Surrogate-model predictions

Within ML-predicted r²SCAN+rVV10, the PaIr3(111) [Pm-3m]/Pd2Si(11-21) [P-62m] interface is found to have a work of separation of 3.66 J/m².

the BaBiO3(111) [C2/m]/CuI(110) [F-43m] interface was studied in ML-predicted r²SCAN+rVV10, where its work of separation equals 0.78 J/m².

Fd-3m ScNi2(111) on Fm-3m Li2Se(111) was studied in ML-predicted r²SCAN+rVV10 (remark: this method failed a lab check: work of separation), where its work of separation equals 1.11 J/m².

the Ti3AlC(100) [Pm-3m]/ZnTe(110) [F-43m] interface was studied in ML-predicted r²SCAN+rVV10 (remark: this method failed a lab check: work of separation), where its work of separation equals 1.51 J/m².

the Nb3Ge(110) [Pm-3n]/W(110) [Im-3m] interface was studied in ML-predicted r²SCAN+rVV10, where its work of separation equals 4.85 J/m².

Within ML-predicted r²SCAN+rVV10, the WS2(0001) [P63/mmc]/RbHoSe2(0001) [R-3m] interface is found to have a work of separation of 0.23 J/m².

the ThIr5(0001) [P6/mmm]/Ta3AlC2(0001) [P63/mmc] interface was studied in ML-predicted r²SCAN+rVV10, where its work of separation equals 6.65 J/m².

Within ML-predicted r²SCAN+rVV10, the Rb2O(111) [Fm-3m]/InSe(0001) [P-6m2] interface is found to have a work of separation of 0.32 J/m².

the PrMg2(100) [Fd-3m]/PdCu3(111) [Pm-3m] interface was studied in ML-predicted r²SCAN+rVV10, where its work of separation equals 2.71 J/m².

Within ML-predicted r²SCAN+rVV10, the TaB2(10-12) [P6/mmm]/IrGe4(10-10) [P3121] interface is found to have a work of separation of 3.17 J/m².

the Ag2F(10-10) [P-3m1]/VN(100) [Fm-3m] interface was studied in ML-predicted r²SCAN+rVV10, where its work of separation equals 1.87 J/m².

Within ML-predicted r²SCAN+rVV10, the interface between NiAl(110) and KBr(001) (remark: this method failed a lab check: a work of adhesion's change between two substrates) is found to have a work of separation of 0.35 J/m².

Within ML-predicted r²SCAN+rVV10, the Ir3Si(001) [I4/mcm]/In(101) [I4/mmm] interface is found to have a work of separation of 3.5 J/m².

Cmcm Hf3AlN(010) on Pm-3m ZrRh3(110) was studied in ML-predicted r²SCAN+rVV10, where its work of separation equals 5.41 J/m².

Within ML-predicted r²SCAN+rVV10, the AuZn(100) [Pm-3m]/CaBr2(100) [Pnnm] interface (remark: this method failed a lab check: work of separation) is found to have a work of separation of 0.38 J/m².

Within ML-predicted r²SCAN+rVV10, the LaCu2(0001) [P6/mmm]/SrCuAs(10-12) [P63/mmc] interface (remark: this method failed a lab check: work of separation) is found to have a work of separation of 1.74 J/m².